Surrogate-model predictions

crystal; case; method; binding energy for Cu_Si(0) + Zr_Si(0) → Cu_Si–Zr_Si(0) [eV]
α-quartz SiO2; substitutional Cu on the Si site immediately neighbouring one Zr atom in place of a host Si atom; estimated HSE06; 0.76